At the ML-r2SCAN+rVV10 level, CdGeTe3 (R3m) shows a free-carrier plasma frequency of 3.12 eV.

According to ML-r2SCAN, a (201)-oriented CaGeMg surface (Pnma) has a surface energy γ of 0.94 J m-2.

At the ML-r2SCAN+rVV10 level, a (01-15)-oriented bismuth surface (R-3m) shows a vacuum work function of 4.12 eV.

At the ML-r2SCAN+rVV10 level, 1L MoSi2N4 supported on Nb (110) shows an ideal work of separation (unrelaxed) of 0.49 J m-2.

At the ML-r2SCAN+rVV10 level, BL CaHCl (remark: this method failed a lab check) shows a W_sep of 0.363 J m-2.

At the ML-r2SCAN level, BBa3N3 (P4/mmm) shows an average lattice thermal conductivity κL at 300 K without isotope scattering (Boltzmann transport equation, r2SCAN) of 2.19 W/m·K.

According to ML-HSE06, the N_Ge defect in Ca3Ge2Sr (Pmc21) (remark: further charges may be stable) has a (+1/0) defect level above the top of the valence band of 0.55 eV.

At the ML model of a learned potential level, amorphous Ga0.65Ti0.26Al0.09O1.21N0.28 shows a density ρ of 4.32 g/cm3.

According to ML-HSE06, the Mg_Ga defect in AsGa4P3 (P-43m) (remark: further charges may be stable) has a (+1/0) defect level above the top of the valence band of 0.01 eV.

According to ML-r2SCAN with HSE06 band edges, the In_Y defect in Cu3La2S3Te3Y (R3) (remark: further charges may be stable) has a (+1/0) defect level above the top of the valence band of 0.06 eV.

At the ML-r2SCAN+U, with HSE06's ε∞ level, Al2O6W (P321) shows a total (electronic + ionic) dielectric constant of 19.6.

At the ML-r2SCAN level, As4Ra4Zr (P21/c) shows an enthalpy of formation of -1.22 eV atom⁻¹.

According to an ML model of a dielectric-dependent hybrid + spin-orbit coupling, the NaTaO3/LaScO3 interface, strained to BaSn0.75Ti0.25O3 (001) (remark: this method failed a lab check) has a VBO (first layer relative to the second layer) of 0.07 eV.

At the ML-HSE06 + spin-orbit coupling level, the AlP/HgMgS (Hg content 6.25%) interface, strained to In0.0625Al0.9375P (001) (remark: this method failed a lab check) shows a CBO (second layer relative to the first layer) of 0.23 eV.

According to ML-r2SCAN, a (100)-oriented Au18Ni3Sn2 surface (C2/m) has a vacuum work function of 4.90 eV.

At the ML-r2SCAN with HSE06 band edges level, the As_Si defect in BeCu2Se4Si (I-42m) (remark: further charges may be stable) shows a (+1/0) defect level above the top of the valence band of 0.48 eV.

According to ML-r2SCAN with HSE06 band edges, the Sb_Sn defect in PtRuSn2Ta2 (I-42d) (in the growth that favours it most) (remark: further charges may be stable) has an E_form (EF at midgap) of 0.11 eV.

According to ML-r2SCAN, AlIn2O6Tl (I4/mmm) (remark: without LO-TO splitting) has a maximum zone-center phonon frequency (no LO-TO splitting) of 724 cm-1.

According to ML-r2SCAN+rVV10 and HSE06, CCl5MnO4As (Pnma) has a total (electronic + ionic) dielectric constant of 4.53.

According to ML-r2SCAN, the V_Pd⁰ defect in Ga28La7MnPd11 (Pm-3m) (Pd-rich) has a ΔEf of 1.74 eV.

According to ML-HSE06 + spin-orbit coupling, In0.5Al0.5As0.75Sb0.25/In0.8125Ga0.1875As on InP(001) (remark: this method failed a lab check) has a VBO (first layer relative to the second layer) of 0.01 eV.

According to ML-r2SCAN+rVV10, the interface between Co (0001) and FeSi-structured RhSi (001) (remark: this method failed a lab check) has an ideal work of separation of 3.57 J m-2.

At the ML-r2SCAN level, the (001) surface of BiPO4 (I41/a) (from the bulk band edges) shows a valence band maximum below the vacuum level of 7.65 eV.

According to ML-r2SCAN+rVV10, CrCsS4Sn (Pm) (at 300 K) has a κL (isotopically pure) of 3.8 W/m·K.